Estimates, from a fitted model

For each compound: ML-estimated Debye temperature [kelvin]; ML-estimated bulk modulus B [GPa]; ML-estimated formation enthalpy [eV/at.]
Cu2.84Ag0.16SbSe4: 233, 62, -0.22
AsPtIn: 209, 120, -0.44
Pt₀.₃₃Ca₀.₆₇: 213, 47, -0.75
SmFeAsO0.74F0.26: 303, 100, -1.95
PtSb₁.₇Sn₀.₃: 258, 130, -0.50
WNbTa: 291, 240, -0.05
Sn3RhSi: 263, 100, -0.30
Tb₀.₈Dy₀.₂ [P6₃/mmc, hexagonal]: 169, 39, -0.07
Hg₂Ir₂S₇: 213, 64, -0.35
Ca₃Ti₂O₇: 611, 160, -3.42
Li₆ZnSi₂: 495, 35, -0.27
EuSi₃Au: 319, 90, -0.48
Ba₀.₈₅Ir₄As₁₁.₆Sb₀.₄: 305, 140, -0.54
Lu3Cu: 172, 55, -0.18
KSrF₃: 336, 44, -3.69
Ca₄LuO(AlO₃)₃: 536, 120, -3.47
YSi2Fe3: 498, 150, -0.52
CrNi₃: 476, 190, 0.00
CdSr₃C: 217, 33, -0.16
Ti₃Cd₅: 261, 90, -0.09
Ba₃In₄Co₆Sb₇As₃: 247, 64, -0.46
In₂Sn: 126, 42, -0.04
Cr₁.₇₁Fe₀.₂₉GeC: 498, 180, -0.11
LiTa₃Si₃Bi₄: 206, 80, -0.19
MnGePd₂: 218, 140, -0.50
NiGe₀.₉₈Al₀.₀₂: 382, 140, -0.30
Sb₃Ru: 269, 100, -0.23
Ba0.595Li0.255P12Ir4: 395, 160, -0.70
Ba₂Ag₃NO₆: 212, 57, -1.30
CrTeS: 276, 53, -0.59
Ir₂O: 301, 290, -0.07
La2Ir3As4: 250, 120, -0.95